ML estimates for known or invented materials:

ML-r2SCAN gives Si-site Cu in SiC (P63mc, #186) (remark: further charges may be stable) a (0/-1) level relative to the valence band maximum of 1.20 eV.
ML-r2SCAN with HSE06 band edges gives a H interstitial defect in CuLaSe2 (P21/c, #14) (remark: further charges may be stable) a (0/-1) level relative to the valence band maximum of 0.77 eV.
ML-r2SCAN+rVV10 with HSE06 band edges gives Te-site Sb in BaTe3 (P-421m, #113) (remark: further charges may be stable) a (0/-1) level relative to the valence band maximum of 0.56 eV.
ML-HSE06 gives a missing N atom in Hf2N2S (Immm, #71) (remark: further charges may be stable) a (0/-1) level relative to the valence band maximum of 3.00 eV.